| compound | symmetry | system | functional | remark | result |
|---|---|---|---|---|---|
| glassy Nb0.3B0.45N0.25 | - | - | ML-r2SCAN | a learned potential made the glass; the modulus is about 15% above a fully relaxed glass's | Young's modulus 231 GPa |
| MnH2Cl2 | No. 12 | (0 0 1)-oriented surface | ML-r2SCAN+rVV10 | - | surface energy 0.09 J/m² |
| NiTiO3(0001)/Bi2Te3(0001) heterojunction | - | - | ML-r2SCAN+rVV10 with HSE06 band edges | - | valence offset (film less substrate) -0.86 eV |
| Ir2TeS4 | No. 87 | - | ML-r2SCAN+rVV10 | - | mean lattice thermal conductivity with one isotope of each element at 300 K by the Boltzmann equation in r2SCAN 16.8 W/(m K) |